Properties predicted by machine learning for possibly hypothetical materials

Calculations on CaGaCu3S4 (Pca21) with ML-r2SCAN yield a conduction-band effective mass of 0.27 m_0.
With ML-r²SCAN+rVV10, we obtain for Be$_{7}$Li$_{16}$Se$_{16}$Zn (Ibam, #72) a conduction-band effective mass of 0.6 m_0.
Calculations on the In$_{x}$Al$_{1-x}$As (x = 0.0625)–Zn$_{0.875}$Cd$_{0.125}$S$_{0.3125}$Se$_{0.6875}$ heterointerface on a (001) GaAs substrate with ML-HSE06 with spin–orbit coupling (remark: this method failed a lab check) yield a band offset CBM(Zn$_{0.875}$Cd$_{0.125}$S$_{0.3125}$Se$_{0.6875}$) − CBM(In$_{0.0625}$Al$_{0.9375}$As) of -0.3 eV.
With ML-r²SCAN+rVV10, we obtain for amorphous 45.5La$_{2}$O$_{3}$·19.8Ga$_{2}$O$_{3}$·21.5SnO$_{2}$·13.2SiO$_{2}$ (remark: a learned potential made the glass) a formation energy per atom of -3.0 eV/atom.
With ML-r2SCAN, we obtain for In$_{4}$LaMgPt$_{2}$Zn$_{3}$ (C2/m, #12) a predicted band-gap energy of 0.0 eV.
Calculations on K$_{2}$O (dipotassium oxide) (P-31m, #162) with ML-r2SCAN yield an elastic shear modulus of 11 GPa.
Calculations on a neutral V$_{Ni}$ center in AsNiSn (Pnma, #62) (Ni-rich) with ML-r2SCAN yield a defect formation enthalpy ΔH$_{f}$ of 1.1 eV.
With ML-r²SCAN+rVV10, we obtain for amorphous 57SiO$_{2}$·31.3PbO·11.7La$_{2}$O$_{3}$ (remark: a learned potential made the glass) a Young's modulus of 54 GPa.
With ML-r2SCAN, we obtain for a neutral V$_{Mo}$ center in As$_{6}$MoSn$_{3}$ (P2$_{1}$, #4) (Mo-rich) a defect formation enthalpy ΔH$_{f}$ of 2.4 eV.
With an ML model of a learned potential, we obtain for amorphous La48Al22Si21Ta9 oxide a mass per unit volume of 5.2 g/cm3.
With ML-r2SCAN, we obtain for a Cd$_{2}$MgS$_{3}$(010) slab (Cmc2$_{1}$, #36) an E$_{surf}$ of 0.5 J/m2.
With an ML model of a dielectric-dependent hybrid with spin–orbit coupling, we obtain for β-Al0.5Ga1.5O3/β-Al0.75In0.25GaO3 on β-Al0.5In0.5GaO3(010) (remark: this method failed a lab check) a band offset VBM(β-Al$_{0.5}$Ga$_{1.5}$O$_{3}$) − VBM(β-Al$_{0.75}$In$_{0.25}$GaO$_{3}$) of 0.1 eV.
With ML-r²SCAN with HSE06 band edges, we obtain for a K$_{Al}$ center in Al$_{2}$AsO$_{8}$Sb (P2, #3) (at the chemical potential limit most favorable to the defect) (remark: further charges may be stable) a formation energy with the Fermi level at midgap of 6.9 eV.
With ML-r2SCAN, we obtain for amorphous N45Cr36W19 (remark: a learned potential made the glass) a formation energy per atom of -0.3 eV/atom.
Calculations on a Br$_{5}$Gd$_{3}$Ge$_{2}$Lu$_{2}$Si$_{3}$(40-1) slab (C2/m, #12) with ML-r²SCAN+rVV10 yield an E$_{surf}$ of 0.5 J/m2.
Calculations on Cr$_{3}$GaTi$_{8}$ (P4/mmm, #123) with ML-r2SCAN yield an elastic shear modulus of 49 GPa.